Ba$_{2}$As$_{2}$P$_{2}$Ir$_{9}$Pd (I4mm, #107)
functional: ML-r²SCAN
lowest plasmon: 16 eV

Ag$_{2}$CoF$_{6}$ (P4$_{2}$/mnm, #136)
functional: ML-r²SCAN
lowest plasmon: 2 eV

Ca$_{3}$Cu$_{2}$Zn$_{4}$ (C2/m, #12)
functional: ML-r²SCAN
lowest plasmon: 11 eV

Ca$_{2}$ScSi$_{3}$PdAu (Pmn2$_{1}$, #31)
functional: ML-r²SCAN
lowest plasmon: 14 eV

SrCu$_{2}$Ga$_{2}$Al (Cmcm, #63)
functional: ML-r²SCAN
lowest plasmon: 13 eV

Y2GdPtAu2Tl3 (Amm2)
functional: ML-r²SCAN
lowest plasmon: 12 eV

Sr$_{4}$PtAu$_{3}$ (Pmm2, #25)
functional: ML-r²SCAN
lowest plasmon: 7 eV

Ti$_{2}$Au$_{8}$Rh (Immm, #71)
functional: ML-r²SCAN
lowest plasmon: 12 eV

La4TeRu3C4 (Pc)
functional: ML-r²SCAN
lowest plasmon: 13 eV

CoMg$_{3}$ (Pmmn, #59)
functional: ML-r²SCAN
lowest plasmon: 12 eV

Ag$_{3}$Pd$_{3}$Ga$_{8}$ (Immm, #71)
functional: ML-r²SCAN
lowest plasmon: 13 eV

MnRu$_{2}$Ir$_{2}$Ga$_{2}$Ge (R-3m, #166)
functional: ML-r²SCAN
lowest plasmon: 21 eV

Ca$_{2}$Pt$_{4}$UAl$_{3}$ (P-4m2, #115)
functional: ML-r²SCAN
lowest plasmon: 14 eV

Zr$_{3}$Fe$_{2}$Al$_{4}$ (C2/m, #12)
functional: ML-r²SCAN
lowest plasmon: 17 eV

Sr$_{2}$AlO$_{4}$ (I4/mmm, #139)
functional: ML-r²SCAN
lowest plasmon: 2 eV

BaFe$_{4}$Al$_{8}$ (P-3m1, #164)
functional: ML-r²SCAN
lowest plasmon: 15 eV

Ta2WRe (Fm-3m)
functional: ML-r²SCAN
lowest plasmon: 19 eV

Y4W3Mo4 (C2/m)
functional: ML-r²SCAN
lowest plasmon: 12 eV

Ca$_{3}$Ru$_{3}$Rh$_{2}$Au$_{6}$ (Pm-3n, #223)
functional: ML-r²SCAN
lowest plasmon: 11 eV

LaV4P3 (P4/mmm)
functional: ML-r²SCAN
lowest plasmon: 17 eV

Sr$_{6}$CoZn (C2/m, #12)
functional: ML-r2SCAN+rVV10
lowest plasmon: 7 eV

AuCr$_{2}$Sb (Cmcm, #63)
functional: ML-r²SCAN
lowest plasmon: 15 eV

Sb$_{2}$Ir$_{2}$PtRh$_{6}$Au (R-3, #148)
functional: ML-r²SCAN
lowest plasmon: 21 eV

HfZrCoNi (F-43m, #216)
functional: ML-r²SCAN
lowest plasmon: 15 eV

V$_{4}$WOs$_{3}$ (Pmmm, #47)
functional: ML-r²SCAN
lowest plasmon: 13 eV

Ba$_{2}$W$_{5}$Ga$_{3}$ (P-4m2, #115)
functional: ML-r²SCAN
lowest plasmon: 13 eV

Sr$_{2}$Al$_{3}$P$_{2}$ (C2/m, #12)
functional: ML-r2SCAN+rVV10
lowest plasmon: 14 eV

Sc3CuGe3 (C2/m)
functional: ML-r²SCAN
lowest plasmon: 16 eV

La$_{3}$Mg$_{3}$RhCuAl (Pm-3m, #221)
functional: ML-r²SCAN
lowest plasmon: 12 eV

YPdBa$_{2}$ (Cmcm, #63)
functional: ML-r²SCAN
lowest plasmon: 8 eV

CaSr$_{2}$Zn$_{2}$ (P4/mbm, #127)
functional: ML-r²SCAN
lowest plasmon: 9 eV

Hf6RuSi2 (P-62m)
functional: ML-r²SCAN
lowest plasmon: 18 eV